Surrogate-model predictions for real and hypothetical materials.

CaFeSn2O6 (C2/c, #15) by ML-HSE06 hybrid DFT -> electronic contribution to the dielectric constant 3.70
Tl2TaF6 (C2/m, #12) by ML-HSE06 hybrid DFT -> electronic contribution to the dielectric constant 2.86
ScZn4InHg2Te8 (P2_1/m, #11) by ML-HSE06 hybrid DFT -> electronic contribution to the dielectric constant 9.3
PdIr2S4 (P2_1/c, #14) by ML-r2SCAN meta-GGA -> optical dielectric constant calculated with r2SCAN 16.3